Learned estimates of DFT results for real and hypothetical materials (not first-principles results):

At the ML-r²SCAN level, Pb3K2O4 (space group P1) shows a modulus of elasticity in shear of 12.5 GPa.
According to ML-r²SCAN, Sn6HfCa2 (space group P-3m1) has a modulus of elasticity in shear of 18.2 GPa.
According to ML-r²SCAN, Sr3Ca12Ag (space group P4/mmm) has a modulus of elasticity in shear of 8.1 GPa.
According to ML-GGA-PBEsol, PdFeSi2 (space group P2/m) has a modulus of elasticity in shear of 90 GPa.
According to ML-r²SCAN+D4, Bi3ScTe6 (space group P21/m) has a modulus of elasticity in shear of 12.0 GPa.
According to ML-r²SCAN+rVV10, In7V3O18 (space group P21/c) has a modulus of elasticity in shear of 43.5 GPa.
According to ML-r²SCAN, ScCdSbS (space group P63mc) has a modulus of elasticity in shear of 22.0 GPa.
At the ML-r²SCAN+rVV10 level, Co3Si3Sn8Pt4 (space group P3m1) shows a modulus of elasticity in shear of 44.7 GPa.
At the ML-r²SCAN level, Be4OF6 (space group P2_12_12_1) shows a modulus of elasticity in shear of 31.9 GPa.
At the ML-r²SCAN level, Ti2Mn3Mo4S12 (space group Cmmm) shows a modulus of elasticity in shear of 47.3 GPa.
At the ML-r²SCAN level, Mg4InSn3 (space group Pmmm) shows a modulus of elasticity in shear of 12.5 GPa.
According to ML-r²SCAN, Pt4CuYAs (space group P4/mmm) has a modulus of elasticity in shear of 56 GPa.